Machine-learning estimates, not calculations

{"compound": "palladium monosilicide (111) (Pnma)/cobalt disilicide (111) (Fm-3m) junction", "method": "ML-r²SCAN+rVV10", "work of separation per unit area [J/m²]": 2.4}
{"compound": "Pm-3m AuZn(110) on Im-3m Ta(100)", "method": "ML-r²SCAN+rVV10", "work of separation per unit area [J/m²]": 3.6}
{"compound": "Fe3Al2Si4 (010) (Cmcm)/yttrium scandate (110) (Pnma) junction", "method": "ML-r²SCAN+rVV10", "remark": "this method failed a lab check: work of separation", "work of separation per unit area [J/m²]": 1.9}
{"compound": "zirconium monotelluride (11-20) (P-6m2)/Bi2Te2Se (0001) (R-3m) junction", "method": "ML-r²SCAN+rVV10", "remark": "this method failed a lab check: work of separation", "work of separation per unit area [J/m²]": 0.8}
{"compound": "Cu3Al (100) (Pmmn)/indium (001) (I4/mmm) junction", "method": "ML-r²SCAN+rVV10", "work of separation per unit area [J/m²]": 1.7}
{"compound": "discandium carbide (0001) (P-3m1)/praseodymium scandate (001) (Pnma) junction", "method": "ML-r²SCAN+rVV10", "remark": "this method failed a lab check: work of separation", "work of separation per unit area [J/m²]": 2.1}
{"compound": "molybdenum dioxide (100) (P21/c)/Ta5Ge3 (101) (I4/mcm) junction", "method": "ML-r²SCAN+rVV10", "work of separation per unit area [J/m²]": 2.7}
{"compound": "tantalum nitride (11-20) (P-62m)/zirconia (110) (P21/c) junction", "method": "ML-r²SCAN+rVV10", "remark": "this method failed a lab check: work of separation", "work of separation per unit area [J/m²]": 1}
{"compound": "zinc (10-10) (P63/mmc)/copper dialuminide (101) (I4/mcm) junction", "method": "ML-r²SCAN+rVV10", "work of separation per unit area [J/m²]": 2.1}
{"compound": "Fm-3m ThGe(100) on Pm-3m LuMg(100)", "method": "ML-r²SCAN+rVV10", "work of separation per unit area [J/m²]": 2.2}
{"compound": "gallium nitride (110) (F-43m)/lanthanum hafnate (110) (Fd-3m) junction", "method": "ML-r²SCAN+rVV10", "work of separation per unit area [J/m²]": 0.8}
{"compound": "nickel (100) (Fm-3m)/copper indium sulfide (103) (I-42d) junction", "method": "ML-r²SCAN+rVV10", "remark": "this method failed a lab check: work of separation", "work of separation per unit area [J/m²]": 2.7}
{"compound": "P4/nmm InBi(001) on Fm-3m Tl2PtCl6(111)", "method": "ML-r²SCAN+rVV10", "remark": "this method failed a lab check: work of separation", "work of separation per unit area [J/m²]": 0.3}
{"compound": "TiTc (110) (Pm-3m)/Nb2Se3 (10-1) (P21/m) junction", "method": "ML-r²SCAN+rVV10", "work of separation per unit area [J/m²]": 2.2}
{"compound": "Fm-3m HoS(100) on I4/mmm HfH2(101)", "method": "ML-r²SCAN+rVV10", "work of separation per unit area [J/m²]": 1.4}
{"compound": "P4/mmm TaRu(110) on I4/mmm OsAl2(001)", "method": "ML-r²SCAN+rVV10", "remark": "this method failed a lab check: work of separation", "work of separation per unit area [J/m²]": 3.8}
{"compound": "Pnma TiB(101) on Pm-3m LaB6(111)", "method": "ML-r²SCAN+rVV10", "work of separation per unit area [J/m²]": 2.9}
{"compound": "sodium iodide (110) (Fm-3m)/thorium disulfide (100) (Pnma) junction", "method": "ML-r²SCAN+rVV10", "work of separation per unit area [J/m²]": 0.4}
{"compound": "LaCd (110) (Pm-3m)/YbIn (100) (Pm-3m) junction", "method": "ML-r²SCAN+rVV10", "work of separation per unit area [J/m²]": 2}
{"compound": "tungsten carbide (10-11) (P-6m2)/yttrium monosilicide (001) (Cmcm) junction", "method": "ML-r²SCAN+rVV10", "work of separation per unit area [J/m²]": 2.9}
{"compound": "SrSn2As2 (0001) (R-3m)/Ag2BaSnSe4 (010) (I222) junction", "method": "ML-r²SCAN+rVV10", "remark": "this method failed a lab check: work of separation", "work of separation per unit area [J/m²]": 0.4}
{"compound": "CuMnAs (100) (P4/nmm)/platinum (100) (Fm-3m) junction", "method": "ML-r²SCAN+rVV10", "work of separation per unit area [J/m²]": 4}
{"compound": "I4/mmm Pt2Si(100) on P63/m Nb3Se4(10-10)", "method": "ML-r²SCAN+rVV10", "work of separation per unit area [J/m²]": 1.6}
{"compound": "P2/c GdTaO4(001) on P21 HfZrO4(102) [ferroelectric hafnia (210)]", "method": "ML-r²SCAN+rVV10", "work of separation per unit area [J/m²]": 1.8}
{"compound": "P-43m Cu3VSe4(100) on F-43m CuCl(100)", "method": "ML-r²SCAN+rVV10", "work of separation per unit area [J/m²]": 0.8}
{"compound": "BaPd (010) (Cmcm)/BaMg2As2 (10-11) (P-3m1) junction", "method": "ML-r²SCAN+rVV10", "remark": "this method failed a lab check: work of separation", "work of separation per unit area [J/m²]": 0.8}
{"compound": "yttrium sesquicarbide (100) (I-43d)/aluminum niobate (001) (C2/m) junction", "method": "ML-r²SCAN+rVV10", "remark": "this method failed a lab check: work of separation", "work of separation per unit area [J/m²]": 1.5}
{"compound": "film of scandium (0001) on nickel germanide (111)", "method": "ML-r²SCAN+rVV10", "remark": "this method has passed no lab check, and failed one on pairs that react", "interface separation energy [J/m²]": 3.5}
{"compound": "copper (110) (Fm-3m)/V8N (100) (P42/mnm) junction", "method": "ML-r²SCAN+rVV10", "work of separation per unit area [J/m²]": 4.3}
{"compound": "titanium diantimonide (101) (I4/mcm)/Na2PtO2 (011) (Immm) junction", "method": "ML-r²SCAN+rVV10", "remark": "this method failed a lab check: work of separation", "work of separation per unit area [J/m²]": 0.9}
{"compound": "NdPt2 (110) (Fd-3m)/lanthanum bismuthide (100) (Fm-3m) junction", "method": "ML-r²SCAN+rVV10", "work of separation per unit area [J/m²]": 1.9}
{"compound": "potassium (110) (Im-3m)/trititanium aluminide (20-21) (P63/mmc) junction", "method": "ML-r²SCAN+rVV10", "work of separation per unit area [J/m²]": 0.9}